| Compound | Symmetry | Theory | Remark | Result |
|---|---|---|---|---|
| Ca2ZnO2Te | P4/mmm | ML-HSEsol | - | predicted band gap 0.4 eV |
| Pd (111) on a Zr-terminated Zr2SnC (0001) substrate | - | ML-r²SCAN+rVV10 | this method failed a lab check | work of separation 5.4 J/m² |